Q: What does ML-r²SCAN+rVV10 give for Pm-3m BaNbO3(110) on Fm-3m Na2Se(110) (remark: this method failed a lab check)?
A: The work of separation W_sep is 0.86 J/m^2.

Q: What does ML-r²SCAN+rVV10 give for TiAl3(112) on top of Co2MnSn(111) (remark: this method failed a lab check)?
A: The work of separation W_sep is 4.36 J/m^2.

Q: What does ML-r²SCAN+rVV10 give for BiTaO4(010) on top of Ba2ZnAs2(010) (remark: this method failed a lab check)?
A: The work of separation W_sep is 1.16 J/m^2.

Q: What does ML-r²SCAN+rVV10 give for P63/mmc Pt2B(0001) on P63/mmc WSe2(0001) (remark: this method failed a lab check)?
A: The work of separation W_sep is 0.97 J/m^2.

Task: estimate the ML-r²SCAN+rVV10 result for R-3c Ni3C(10-14) on R-3m NaYS2(0001) (remark: this method failed a lab check).
Answer: work of separation W_sep 1.07 J/m^2

Q: What does ML-r²SCAN+rVV10 give for PaN(111) on top of BaMg2Bi2(0001) (remark: this method failed a lab check)?
A: The work of separation W_sep is 1.72 J/m^2.

Q: What does ML-r²SCAN+rVV10 give for BaAgSb(0001) on top of TmMg(111) (remark: this method failed a lab check)?
A: The work of separation W_sep is 1.48 J/m^2.

Q: What does ML-r²SCAN+rVV10 give for Pmc21 AlGaN2(010) [wurtzite (10-10)] on Fm-3m HfO2(111) (remark: this method failed a lab check)?
A: The work of separation W_sep is 1.52 J/m^2.

Q: What does ML-r²SCAN+rVV10 give for P-3m1 SiTe2(0001) on I4/mmm TiAl3(112), fit 2 (remark: this method failed a lab check)?
A: The work of separation W_sep is 1.46 J/m^2.

Task: estimate the ML-r²SCAN+rVV10 result for ZrC(100) on top of CaZrO3(010) (remark: this method failed a lab check).
Answer: work of separation W_sep 1.99 J/m^2

Task: estimate the ML-r²SCAN+rVV10 result for Fm-3m Th(100) on Pm-3m RbCaF3(100) (remark: this method failed a lab check).
Answer: work of separation W_sep 0.72 J/m^2

Q: What does ML-r²SCAN+rVV10 give for Nb3Pt(100) on top of Al(111), fit 2 (remark: this method failed a lab check)?
A: The work of separation W_sep is 3.78 J/m^2.

Task: estimate the ML-r²SCAN+rVV10 result for P42/mnm TaO2(100) on P63/mmc Os(0001) (remark: this method failed a lab check).
Answer: work of separation W_sep 2.62 J/m^2

Q: What does ML-r²SCAN+rVV10 give for BaNb7O9(001) on top of Ag2BaGeS4(100) (remark: this method failed a lab check)?
A: The work of separation W_sep is 0.70 J/m^2.

Task: estimate the ML-r²SCAN+rVV10 result for PrCd(100) on top of RuS2(100) (remark: this method failed a lab check).
Answer: work of separation W_sep 2.79 J/m^2

Q: What does ML-r²SCAN+rVV10 give for CoSn2(100) on top of Cr2AlC(0001) (remark: this method failed a lab check)?
A: The work of separation W_sep is 3.29 J/m^2.

Task: estimate the ML-r²SCAN+rVV10 result for YbPd(111) on top of Bi12SiO20(110) (remark: this method failed a lab check).
Answer: work of separation W_sep 2.32 J/m^2

Task: estimate the ML-r²SCAN+rVV10 result for Cu3NbSe4(100) on top of Ca4As2O(001) (remark: this method failed a lab check).
Answer: work of separation W_sep 1.02 J/m^2

Task: estimate the ML-r²SCAN+rVV10 result for Fm-3m Mg2Si(111) on Fd-3m TiW(100) [bcc (100)], fit 3 (remark: this method failed a lab check).
Answer: work of separation W_sep 2.36 J/m^2

Q: What does ML-r²SCAN+rVV10 give for orthorhombic BiVO4(001) on top of CuGaS2(101) (remark: this method failed a lab check)?
A: The work of separation W_sep is 0.56 J/m^2.

Task: estimate the ML-r²SCAN+rVV10 result for P-3m1 CaI2(0001) on C2/m Sb2AsS2(20-1) (remark: this method failed a lab check).
Answer: work of separation W_sep 0.22 J/m^2

Q: What does ML-r²SCAN+rVV10 give for SrNb4O6(001) on top of YGe(001) (remark: this method failed a lab check)?
A: The work of separation W_sep is 1.44 J/m^2.

Q: What does ML-r²SCAN+rVV10 give for Y5Si3(0001) on top of LaMg(111) (remark: this method failed a lab check)?
A: The work of separation W_sep is 2.39 J/m^2.

Task: estimate the ML-r²SCAN+rVV10 result for KCl(110) on top of CoSi2(110), fit 2 (remark: this method failed a lab check).
Answer: work of separation W_sep 0.42 J/m^2